Estimates for ideal, clean interfaces

With estimated r2SCAN+rVV10, we obtain for the Tm(0001) (P6_3/mmc)/CaZn2As2(0001) (P-3m1) interface (remark: this method failed a lab check: work of separation) a work of separation per unit area of 2.27 J m⁻². With estimated r2SCAN+rVV10, we obtain for Fm-3m Co2MnAl(100) on I4/mmm Ca4Sb2O(001) (remark: this method failed a lab check: work of separation) a work of separation per unit area of 1.47 J m⁻². With estimated r2SCAN+rVV10, we obtain for the NdTe(100) (Fm-3m)/TaNi2(112) (I4/mmm) interface a work of separation per unit area of 2.67 J m⁻². Calculations on the TiB2(10-11) (P6/mmm)/TiRe(100) (Pm-3m) interface with estimated r2SCAN+rVV10 yield a work of separation per unit area of 5.06 J m⁻². With estimated r2SCAN+rVV10, we obtain for the CaTi2O4(010) (Cmcm)/GeO2(110) (P4_2/mnm) interface (remark: this method failed a lab check: work of separation) a work of separation per unit area of 1.89 J m⁻². Calculations on P6/mmm YCu5(0001) on Pbcn FeAl3Si2(001) with estimated r2SCAN+rVV10 yield a work of separation per unit area of 3.4 J m⁻². Calculations on the CuI(110) (F-43m)/FeSi(100) (P2_13) interface with estimated r2SCAN+rVV10 yield a work of separation per unit area of 1.17 J m⁻². With estimated r2SCAN+rVV10, we obtain for Pb(001)/ZrSi(210) (remark: this method has passed no lab check, and failed one on pairs that react) an interface separation energy of 1.29 J m⁻².